Properties predicted by machine learning (not first-principles results)

We ran ML-r2SCAN on Sc3ZnO in No. 123 and found that its free-carrier plasma energy without interband screening is 2.52 eV.

We ran ML-r2SCAN on Sr2PdAgAl4 in No. 38 and found that its free-carrier plasma energy without interband screening is 4.31 eV.

When Sc5Cr4Ge in No. 123 is calculated with ML-r2SCAN, the free-carrier plasma energy without interband screening is 2.95 eV.

We ran ML-r2SCAN on SrAl3Zn12Pd4 in Cmcm and found that its free-carrier plasma energy without interband screening is 4.50 eV.

We ran ML-r2SCAN on Mg2AlGe in P21/m and found that its free-carrier plasma energy without interband screening is 4.67 eV.

We ran ML-r2SCAN on PrY2O4 in No. 88 and found that its free-carrier plasma energy without interband screening is 2.39 eV.

When La3Rh4Ga4 in No. 187 is calculated with ML-r2SCAN, the free-carrier plasma energy without interband screening is 3.20 eV.

When Lu6AgS5 in No. 12 is calculated with ML-r2SCAN, the free-carrier plasma energy without interband screening is 3.07 eV.

When Hg4S2F in Cmcm is calculated with ML-r2SCAN, the free-carrier plasma energy without interband screening is 2.80 eV.

When Ca4Sn2C in No. 20 is calculated with ML-r2SCAN, the free-carrier plasma energy without interband screening is 1.72 eV.

We ran ML-r2SCAN on ordered LaAl1.5Ga0.5 in No. 69 and found that its free-carrier plasma energy without interband screening is 3.44 eV.

We ran ML-r2SCAN on TaMn12 in Im-3 and found that its free-carrier plasma energy without interband screening is 1.48 eV.

When Nb4NiPt3 in No. 47 is calculated with ML-r2SCAN, the free-carrier plasma energy without interband screening is 6.10 eV.

We ran ML-r2SCAN+rVV10 on Ca3Y12Ga2Cu2Te19 in No. 115 and found that its free-carrier plasma energy without interband screening is 2.19 eV.

When LaGaAl in No. 194 is calculated with ML-r2SCAN, the free-carrier plasma energy without interband screening is 3.74 eV.

When ScFeRuP2 in I-4m2 is calculated with ML-r2SCAN, the free-carrier plasma energy without interband screening is 4.18 eV.

We ran ML-r2SCAN on Y2MgC in No. 166 and found that its free-carrier plasma energy without interband screening is 2.35 eV.

We ran ML-r2SCAN on TbCuMg in P-62m and found that its free-carrier plasma energy without interband screening is 3.89 eV.

When Hf7Ga in No. 139 is calculated with ML-r2SCAN, the free-carrier plasma energy without interband screening is 3.18 eV.

We ran ML-r2SCAN on Ti4GaAsC2 in No. 187 and found that its free-carrier plasma energy without interband screening is 3.76 eV.

When Ba6SnIn2Se in No. 225 is calculated with ML-r2SCAN, the free-carrier plasma energy without interband screening is 1.49 eV.

When CaRuZn3 in No. 63 is calculated with ML-r2SCAN, the free-carrier plasma energy without interband screening is 3.47 eV.

When BaCa6Mg2 in No. 123 is calculated with ML-r2SCAN, the free-carrier plasma energy without interband screening is 3.46 eV.

When BaY3In in No. 11 is calculated with ML-r2SCAN, the free-carrier plasma energy without interband screening is 1.50 eV.